Surrogate-model predictions

1. alpha-quartz SiO2 in P3221, N on O's site next to Sc on Si's site: ML-HSE06 (remark: shallow levels aren't counted) transition level above valence band (+1/0) 1.73 eV
2. 4H-SiC, substitutional Mo on the Si site and substitutional Sc on the Si site side by side: ML-HSE06 (remark: shallow levels aren't counted) transition level for +1/0 relative to the VBM 1.19 eV